These calculated values have been blurred a little, so none is exact.

System: a vertical WSTe/MoTeSe heterostructure of monolayers (remark: this method failed a lab check: barrier for holes); functional: approximate r2SCAN+rVV10 with HSE06 band edges; hole barrier from the lower sheet into the upper: about -0.46 eV.
We report the approximate HSE06 binding energy (positive if they attract) (between neutral defects) for Ti replacing Al complexed with Mg replacing Al (Ti_Al–Mg_Al) in corundum (Al2O3) as about 4.9 eV.
Our approximate HSE06 estimate of the metastable transition level below conduction band (-1/-2) for Li replacing Ga complexed with Ca replacing Ga (Li_Ga–Ca_Ga) in hexagonal GaN is about 2.15 eV.
[approximate HSE06] The energy relative to the main interface site (in place of Ga, in the second atomic layer of In0.25Ga0.75As) for interfacial B occupying Ga or In lattice sites in the In0.25Ga0.75As/GaAs(001) heterostructure (2D concentration of 1.56×10¹⁴ atoms per cm²) is about -0.04 eV.
Approximate r2SCAN predicts the segregation energy at the deepest site for the Ir(Mg) alloy at 850 K to be about -0.80 eV.
System: the P-doped a-Ti0.33Si0.67/Si contact (sample 1, dopant on Si site 1 in plane 5, with 4 Si neighbors); functional: approximate r2SCAN (VASP, unrelaxed, cells: 4); shift of the electron barrier: -1.2 eV.
The approximate r2SCAN prediction for the segregation energy (from the interior of Si0.75Ge0.25) of the Si0.75Ge0.25/Si(110) heterojunction with Tl on an interfacial Ge or Si site (2D concentration of 1.19×10¹⁴ atoms per cm²) (remark: the alloy is an ordered stand-in) is about -0.03 eV.
Question: For I-42m Zr3GeO8(001) on F-43m BN(100), what is the work of separation in approximate r2SCAN+rVV10? Answer: 4.53 J/m².
Using approximate HSE06, we find that the binding energy (positive if they attract) (between neutral defects) for F at an interstitial site complexed with C at an interstitial site (F_i–C_i) in diamond cubic Si (Fd-3m, cubic) is 2.1 eV.
Next is diffusion of Ag-site Mg via Ag vacancies in fcc Ag, where approximate r2SCAN puts the vacancy formation energy at 1.1 eV.
Method: approximate r2SCAN+rVV10; property: work of separation; structure: TaC(100)/BaPd(010); value: 0.92 J/m².
For the O self-interstitial complexed with P replacing Si (O_i–P_Si) in quartz (SiO2) (P3221, trigonal), we find the approximate HSE06 binding energy (positive if they attract) (between neutral defects) to be about 3.53 eV.
For reference, the approximate HSE06+SOC hole barrier from the first layer into the second for the GaAs0.8125P0.1875/GaAs heterojunction, (001) orientation, at the in-plane lattice constant of GaAs is about 0.1 eV.
For the hole barrier from the first layer into the second for the MgSe/GaAs0.5625Sb0.4375 heterojunction, (110) orientation, at the in-plane lattice constant of InP, the approximate HSE06+SOC value is about -2.34 eV.
